Estimated by a model fitted to DFT

Calculations on the Y–Cu complex (Y_Hf–Cu_i) in HfO2 [Pca21, no. 29] with ML-estimated hybrid DFT (HSE06) yield an E_bind (Y_Hf^× + Cu_i^•• → (Y_Hf–Cu_i)^••, positive means attraction) of 0.57 eV.
Calculations on the vacancy–Be complex (V_Si–Be_i) in α-quartz SiO2 [P3221, no. 154] with surrogate hybrid DFT (HSE06) yield an E_bind (V_Si′′ + Be_i^× → (V_Si–Be_i)′′, positive means attraction) of 5.8 eV.
Calculations on the C–Li complex (C_i–Li_i) in β-Ga2O3 with surrogate hybrid DFT (HSE06) yield an E_bind (neutral pair from neutral constituents, positive means attraction) of 0.44 eV.
Calculations on the B–C complex (B_Al–C_Al) in α-Al2O3 [R-3c, no. 167] with ML-hybrid DFT (HSE06) yield an E_bind (B_Al^× + C_Al′ → (B_Al–C_Al)′, positive means attraction) of 1.56 eV.
Calculations on the Ga–vacancy complex (Ga_In–V_P) in zinc blende InP with estimated hybrid DFT (HSE06) yield an E_bind (Ga_In^× + V_P′ → (Ga_In–V_P)′, positive means attraction) of -0.01 eV.
With surrogate hybrid DFT (HSE06), we obtain for the W–vacancy complex (W_Hf–V_O) in HfZrO4 [Pc, no. 7] (atomically ordered alloy) an E_bind (W_Hf^× + V_O^•• → (W_Hf–V_O)^••, positive means attraction) of 0.44 eV.
With estimated hybrid DFT (HSE06), we obtain for the C–Lu complex (C_O–Lu_Zr) in zircon (ZrSiO4) an E_bind (C_O^•••• + Lu_Zr′ → (C_O–Lu_Zr)^•••, positive means attraction) of 1.63 eV.
Calculations on the Be–Ca complex (Be_Zr–Ca_Zr) in monoclinic ZrO2 [P21/c, no. 14] with ML-hybrid DFT (HSE06) yield an E_bind (E_F = E_v + E_g/2, positive means attraction) of -0.33 eV.
Calculations on N on Sb's site next to Zr on Ga's site in zinc-blende GaSb [F-43m] with ML-estimated hybrid DFT (HSE06) yield an E_bind (n-type limit, E_F = E_c, positive means attraction) of 0.64 eV.
With surrogate hybrid DFT (HSE06), we obtain for the Mo–vacancy complex (Mo_Sn–V_O) in alpha-SnO [P4/nmm, no. 129] an E_bind (neutral pair from neutral constituents, positive means attraction) of 0.28 eV.
Calculations on the S–Ti complex (S_O–Ti_Mg) in rock salt MgO with ML-estimated hybrid DFT (HSE06) yield an E_bind (S_O^× + Ti_Mg^• → (S_O–Ti_Mg)^•, positive means attraction) of 0.36 eV.
Calculations on the Zn–H complex (Zn_Ti–H_i) in rutile TiO2 with ML-hybrid DFT (HSE06) yield an E_bind (Zn_Ti′′ + H_i^• → (Zn_Ti–H_i)′, positive means attraction) of 0.28 eV.
With ML-estimated hybrid DFT (HSE06), we obtain for the Mo–Zn complex (Mo_Ga–Zn_Ga) in wurtzite GaN [P63mc, no. 186] an E_bind (Mo_Ga^• + Zn_Ga′ → (Mo_Ga–Zn_Ga)^×, positive means attraction) of 0.59 eV.
Calculations on the Cl–Re complex (Cl_P–Re_Ga) in zinc blende GaP [F-43m, no. 216] with ML-hybrid DFT (HSE06) yield an E_bind (E_F = E_v + E_g/2, positive means attraction) of 0.71 eV.
Calculations on the N–Ni complex (N_O–Ni_In) in bixbyite In2O3 [Ia-3, no. 206] with estimated hybrid DFT (HSE06) yield an E_bind (N_O^••• + Ni_In′ → (N_O–Ni_In)^••, positive means attraction) of 2.55 eV.
With ML-estimated hybrid DFT (HSE06), we obtain for Mg on B's site next to Y on B's site in h-BN [P63/mmc] an E_bind (Mg_B^× + Y_B^× → (Mg_B–Y_B)^×, positive means attraction) of 1.33 eV.